Compound & Symmetry & Theory & Estimated VBM–CBM gap [eV] \\
\hline
cubic AlGa$_4$CuC$_4$N$_8$ & P-43m & ML-r2SCAN meta-GGA & 1.87 \\
YZr5O12 & P1 & ML-r2SCAN meta-GGA & 0.84 \\
orthorhombic LaNi$_6$Ir$_6$ intermetallic & Immm & ML-r2SCAN meta-GGA & 0.00 \\
orthorhombic Li$_9$V$_5$Ge$_2$O$_{16}$ & Pmm2 & ML-r²SCAN+U & 1.09 \\
orthorhombic strontium bismuth indium sulfide Sr$_2$BiInS$_5$ & Cmc2$_1$ & ML-r²SCAN+rVV10 & 1.94 \\
Hf2Ti7InC8Bi & P-6m2 & ML-r2SCAN meta-GGA & 0.00 \\
BaPt2B & Ima2 & ML-r2SCAN meta-GGA & 0.00 \\
triclinic Ba$_7$GaCu$_4$Cr$_4$O$_{24}$ & P-1 & ML-r²SCAN+U & 0.30 \\
orthorhombic TlPbAs$_3$S$_6$ & Fdd2 & ML-r2SCAN meta-GGA & 2.03 \\
hexagonal zirconium titanium manganese antimonide Zr$_3$Ti$_3$MnSb$_2$ & P-62m & ML-r2SCAN meta-GGA & 0.00 \\
rhombohedral K$_2$Y$_3$Mn$_2$Se$_2$O$_{13}$ & R3 & ML-r²SCAN+U & 2.06 \\
Pd4Rh7Sb6 & Im-3m & ML-r2SCAN meta-GGA & 0.00 \\
monoclinic thallium sodium indium chloride TlNaInCl$_4$ & Pm & ML-r²SCAN+U+rVV10 & 2.43 \\
monoclinic scandium gallium oxide ScGa$_3$O$_3$ & P2$_1$/m & ML-r2SCAN meta-GGA & 0.00 \\
orthorhombic ScGaSi$_2$O$_6$ & P222$_1$ & ML-DFT (PBEsol) & 3.06 \\
orthorhombic magnesium gallium oxide MgGa$_2$O$_4$ & Pnma & ML-r2SCAN meta-GGA & 3.93 \\